Estimates for ideal, clean interfaces

Pm-3m ScPd3(110) on P-6m2 TaN(11-20); estimated r2SCAN+rVV10; work of separation 3.65 J/m²
nickel(110) [Fm$\bar{3}$m] on ditungsten boride (211) [I4/mcm]; estimated r2SCAN+rVV10; work of separation 4.78 J/m²
calcium iodide (0001) [P$\bar{3}$m1] on silver tetrafluoroaurate (112) [I4/mcm]; estimated r2SCAN+rVV10; work of separation 0.24 J/m²
I41/amd Sn(100) on Im-3m Fe(110); estimated r2SCAN+rVV10; work of separation 2.88 J/m²
cesium(110) [Im$\bar{3}$m] on zinc gallate (110) [Fd$\bar{3}$m]; estimated r2SCAN+rVV10 (remark: this method failed a lab check: work of separation); work of separation 1.2 J/m²
gadolinium indate (10$\bar{1}$0) [P6$_3$cm] on barium indate (100) [Ima2]; estimated r2SCAN+rVV10; work of separation 2.16 J/m²
yttrium dihydride (110) [Fm$\bar{3}$m] on lanthanum oxysulfide (0001) [P$\bar{3}$m1]; estimated r2SCAN+rVV10 (remark: this method failed a lab check: work of separation); work of separation 1.43 J/m²
Fm-3m Pt(100) on P63/mmc WS2(0001); estimated r2SCAN+rVV10 (remark: this method failed a lab check: work of separation); work of separation 1.56 J/m²
Fm-3m Cu(111) on C2/c SnNb2O6(001); estimated r2SCAN+rVV10 (remark: this method failed a lab check: work of separation); work of separation 0.89 J/m²
Al3Sc(111) on MoO2(−101) (tugarinovite structure); estimated r2SCAN+rVV10 (remark: this method has passed no lab check, and failed one on pairs that react); work of separation 2.58 J/m²
YIr$_2$(100) [Fd$\bar{3}$m] on calcium oxide (100) [Fm$\bar{3}$m]; estimated r2SCAN+rVV10 (remark: this method failed a lab check: work of separation); work of separation 1.13 J/m²
tantalum dioxide (110) [P4$_2$/mnm] on Ti$_2$AlN(10$\bar{1}$0) [P6$_3$/mmc]; estimated r2SCAN+rVV10; work of separation 1.63 J/m²
NbIr(101) [P4/mmm] on strontium sulfide (100) [Fm$\bar{3}$m]; estimated r2SCAN+rVV10 (remark: this method failed a lab check: work of separation); work of separation 1.14 J/m²
Pnnm CrB4(101) on I4/mmm Sr3Ti2O7(001); estimated r2SCAN+rVV10 (remark: this method failed a lab check: work of separation); work of separation 0.96 J/m²
lanthanum(111) [Fm$\bar{3}$m] on trichromium silicide (100) [Pm$\bar{3}$n]; estimated r2SCAN+rVV10; work of separation 3.26 J/m²
calcium(111) in contact with calcium molybdate (112); estimated r2SCAN+rVV10 (remark: this method failed a lab check: a work of adhesion's change between two substrates); work of separation 1.55 J/m²